ML estimates for possibly hypothetical materials

ML-HSE06 gives the (101) surface of NaMgSb (space group Pnma) (from the bulk band edges) an ionization energy of 3.6 eV. an ML model of the study of a defect (r2SCAN+rVV10, against HSE06's band edges) gives a vacancy on the tellurium sublattice in LaAgTe2 (space group P-421m, no. 113) (remark: further charges may be stable) a defect formation enthalpy at mid-gap EF under the growth conditions most favourable to the defect of 2.8 eV. ML-r2SCAN predicts that Nb14CrCu7Ge7Ir (space group P4/mmm, no. 123) has a free-carrier plasma frequency of 3.1 eV. ML-r2SCANh predicts that BaPd3O4 (space group Pnma, no. 62) has an E_form of -1.3 eV/atom. ML-r2SCAN gives Ta8Rh23Zn (space group P4/mmm, no. 123) an E_form of -0.6 eV/atom. ML-r2SCAN+rVV10 with HSE06 band edges predicts that the niobium carbide (100)/1L-PtTe2 junction (remark: this method failed a lab check) has a Schottky barrier to the conduction band of 0.5 eV. ML-r2SCAN+rVV10 with HSE06 band edges predicts that cobalt monosilicide (100)/ZnPtF6(12-32) (remark: this method failed a lab check) has a Schottky barrier to the conduction band of 1.1 eV. ML-r2SCAN+rVV10 predicts that a BaAg6Ge2(0001) slab (space group P-3m1, no. 164) has a surface energy per unit area of 1.0 J/m². ML-r2SCAN gives amorphous Sn60Ge17Ga16W7 oxide (remark: a learned potential made the glass) a zero-frequency dielectric constant of 13. ML-r2SCAN predicts that the (010) surface of Nb5InP2 (space group Immm) has an electron work function of 4.0 eV. ML-r2SCAN+U predicts that ZrV6Fe2Sn3O24 (space group Cmcm, no. 63) has an electron effective mass of 9 m_0. ML-HSE06 gives Ca4PF5 (space group Immm) a predicted band gap of 2.7 eV. ML-r2SCAN+rVV10 with HSE06 band edges predicts that the GST124(0001)/lanthanum rhodate (110) heterointerface has a valence band lineup (GeSb2Te4 measured from LaRhO3) of 0.7 eV. ML-r2SCAN+rVV10 predicts that Pnma ZrPtGe(001) on Pnma YAlO3(100), fit 2 (remark: this method failed a lab check) has an interface separation energy of 1.8 J/m². ML-r2SCAN+rVV10 with HSE06 band edges gives the strontium cyanamide (01-12)/magnesium stannide (110) heterointerface a valence band lineup (SrCN2 measured from Mg2Sn) of -3.3 eV. ML-r2SCAN gives a lanthanum dihydride(110) slab (space group Fm-3m, no. 225) an electron work function of 1.9 eV.